Calculated results with some random noise added

| Crystal | System | Method | Association energy (EF = Ev + Eg/2, isolated defects minus complex) [eV] |
|---|---|---|---|
| baddeleyite-type HfO2 | lanthanum–lithium defect pair (La_Hf–Li_i) | approximate HSE | 0.27 |